Estimates, from a fitted model

For each compound: ML-estimated lattice constant a [Angstrom]; ML-estimated bulk modulus [GPa]; ML-estimated thermal conductivity [W m⁻¹ K⁻¹]; ML-estimated Debye temperature [K]; ML-estimated atomic volume [Å³]
R-3m Pr2Mo14Ni3, 6.299 200 12.4 310 16.28
I4/mmm LaV₂Si₂, 4.053 103 7.2 410 17.98
I4/mcm Na₉TbSe₆, 9.51 29.9 1.45 250 25.7
I4/m Ca₂NiRuO₆, 5.963 154 2.62 460 11.12
I4mm EuPdV₃, 6.39 93 10.8 260 18.00
P4₂/n CuH₅Zr₆Se, 7.47 115 13.9 370 13.77
I4̄2m Rb₃BiO₈, 7.22 28.4 1.03 210 17.37
P6̄2m Y₂Zn₆Ge₃, 7.77 84 3.29 360 18.05
P3̄m1 Tl₃Bi₂Cl₆.₇I₂.₃, 6.53 18.5 0.278 120 32.9
Ia3̄d Br₃O₂Sr₆, 6.40 36.2 0.99 210 28.2
R3̄c La₀.₅Sr₀.₄₅Mg₀.₀₅Co₀.₁Fe₀.₉O₃, 4.449 147 4.15 460 11.76
I4/mcm MgTaO₂N, 4.721 195 4.54 520 10.90
R3̄m Mn₃Sn₁.₇₈In₀.₂₂S₂, 4.728 54 2.71 270 18.50
F4̄3m CaBi₀.₈As₀.₂Cu, 4.877 56 2.05 240 23.4
P4/mmm Hg₀.₉₃₄Ba₁.₉₇Sr₀.₀₃CuO₄.₁₁, 4.123 72 2.01 260 17.82
Pm3̄m LaIn, 4.059 48.7 15.1 180 30.9
Fd3̄m HgDy₂S₄, 10.91 74 1.68 210 24.7
I4̄3d Sb₃Se₄, 7.38 30.2 1.12 170 27.5
Pm3̄m AlNi₂Se, 4.661 116 14.4 270 13.69
F4̄3m Zr₀.₅₈Hf₀.₄₂NiSn, 6.100 127 7.6 370 18.80
P3̄m1 Li₂Ca₃Ge₂As₄, 4.590 48.1 2.17 310 21.7
AlB2-type gadolinium diboride, 3.367 149 30.5 560 12.42
Im3̄ CaV₄Zn₃O₁₂, 8.22 207 2.45 610 10.01
R-3m Ag2BiI4.7Br0.3, 7.21 17.4 0.216 110 36.0
P6₃mc MnZnW₃O₈, 5.747 167 3.61 380 11.31
I4̄3d Ca₂.₀₇Nd₁.₉₃Bi₃, 9.34 49.2 1.02 180 31.0
Fd3̄m LiAl₀.₉₁Zn₀.₀₉, 8.11 48.3 26.6 510 16.02
P4̄3n Ba₄ZrAs₄, 10.66 36.3 0.95 190 34.2
P4/nmm Ca2CoBrO3, 3.845 76 3.17 350 14.95
I4/mmm K₄Os₁₁Fe₂O₂₀F, 6.70 153 4.65 320 12.89
Pm3̄m GeMn₂.₉₂Cl₀.₀₈N₀.₉₂, 4.477 118 6.1 420 12.11
P6₃mc DyGeAs, 4.233 84 9.2 300 21.4